# Properties predicted by machine learning (not first-principles results)

With ML-r2SCAN with hybrid band edges, we obtain for a-P₀.₈Tb₀.₂O₂.₃/Ga₂AsSb (remark: a learned potential made the glass; this method failed a lab check; 4f levels left out) an electron barrier of 4.34 eV.
Calculations on a-In₂O₃/Ge₇Sn with ML-r2SCAN with hybrid band edges, after melting in r2SCAN (remark: this method failed a lab check) yield an electron barrier of -0.40 eV.